crystal, symmetry, functional, E_surf [J m⁻²]
(102)-oriented PSCl4 surface, #129, ML-r2SCAN+rVV10, 0.14
(010)-oriented Si2SnN6O21 surface, #14, ML-r2SCAN+rVV10, 0.24